ML estimates for known or invented materials (not calculations).

- Mn3Cu6Ge3Au2Se6S9 (C2): ML-r2SCAN energy separation to the next conduction band of the same spin 0.31 eV
- C12H8I2CoN4 (Pnnm): ML-r2SCAN+rVV10 energy separation to the next conduction band of the same spin 0.01 eV
- Mg2InIrN6 (R3): ML-r2SCAN energy separation to the next conduction band of the same spin 0.19 eV
- GaFe3Zn2O8 (R-3m): ML-r2SCAN+U energy separation to the next conduction band of the same spin 0.02 eV
- GaCuCsF6 (Pnma): ML-r2SCAN energy separation to the next conduction band of the same spin 0.01 eV
- Tb2CuSe2O12H4 (P21/c): ML-r2SCAN energy separation to the next conduction band of the same spin 0.34 eV
- SbMnTi2O6 (R3): ML-r2SCAN+U energy separation to the next conduction band of the same spin 0.04 eV
- VZrO4 (Cmmm): ML-r2SCAN+U energy separation to the next conduction band of the same spin 0.19 eV
- Li6CuW2O10 (I4): ML-r2SCAN+U energy separation to the next conduction band of the same spin 1.78 eV
- RbUSe2O8 (P63/mmc): ML-r2SCAN+U energy separation to the next conduction band of the same spin 0.01 eV
- Ca2CrO4 (P21/c): ML-r2SCAN+U energy separation to the next conduction band of the same spin 0.00 eV
- FeCoRhBr6F3 (Pc): ML-r2SCAN+U energy separation to the next conduction band of the same spin 0.03 eV